Q: What does ML-HSE give for an Al substitutional on Zn (AlZn) in Ag2ZnGeS4 (space group I-4, no. 82) (remark: further charges may be stable)?
A: The transition level above valence band (+1/0) is 2.1 eV.

Q: What does ML-r²SCAN with HSE06 band edges give for a H-site vacancy (VH) in Ba3Ca2ZnH4F8 (space group C2/c, no. 15) (remark: further charges may be stable)?
A: The transition level above valence band (+1/0) is 3.5 eV.